| Compound | Functional | Remark | E [GPa] |
|---|---|---|---|
| amorphous Sb7Te93 | ML-r2SCAN+rVV10 | a learned potential made the glass | 19.6 |